{"formula": "K₂Rh(SeO₄)₂·2H₂O", "sg": "P1̄", "xc": "ML-r2SCAN+U and HSE06", "εs": 6.08}
{"formula": "In₂Cr₃Zn₃V₄O₁₈", "sg": "P1", "xc": "ML-r2SCAN+U and PBEsol+U", "εs": 18.4}
{"formula": "InAlMn₄SiSe₅", "sg": "I4/mmm", "xc": "ML-r2SCANh", "εs": 22.0}
{"formula": "Sr6ZrO8", "sg": "Fm-3m", "xc": "ML-r2SCAN", "εs": 14.1}
{"formula": "lanthanum calcium oxyborate", "sg": "Cm", "xc": "ML-r2SCAN", "εs": 11.5}
{"formula": "AlLiNaF₅", "sg": "C2/c", "xc": "ML-r2SCAN", "εs": 6.18}
{"formula": "Hf₂ZnAg₄S₇", "sg": "Cc", "xc": "ML-r2SCAN", "εs": 15.2}
{"formula": "sodium cuprate(III)", "sg": "Cmcm", "xc": "ML-r2SCANh", "εs": 6.6}